Values estimated by a neural network for real and hypothetical materials

Compound, Space group, Case, Method, Remark, Result
LaLiCs2AsP, #7, -, ML-r2SCAN+rVV10, -, B_0 23.1 GPa
melt-quenched amorphous Al0.68Ti0.19Zr0.13O1.66, -, -, ML-r2SCAN+rVV10, a learned potential made the glass, Young's modulus 151 GPa
melt-quenched amorphous Ti0.56Al0.23Ge0.21O1.885, -, -, ML-r2SCAN with HSE06's shift, a learned potential made the glass; this method failed a lab check, predicted optical band gap E_g from the Tauc plot 4.21 eV
Cd5Cl6, C2/m, -, ML-r2SCAN+rVV10, -, predicted electronic band gap 1.43 eV
"cubic CaO(100)/tetragonal Ga2AsP(001) [zincblende (100)] interface, lattice match 2", -, -, ML-r2SCAN+rVV10, this method failed a lab check, work of separation 0.95 J/m²
Hf2ZnN2Te2, #166, (01-15) surface, ML-r2SCAN+rVV10, -, ionization potential (IP) 4.81 eV
"Nb3Co gate on HfSiO4, with 7 O/nm² at the interface", -, -, ML-r2SCAN meta-GGA, a learned potential made the glass, W_sep (unrelaxed) 1.73 J/m²
Cs2La9Te12, P-31m, -, ML-r2SCAN meta-GGA, -, shear modulus G 14.7 GPa